compound; symmetry; theory; Abbe number
MgNiSnO4; Imma; ML-r2SCAN+U shifted to the HSE06 gap; 35.4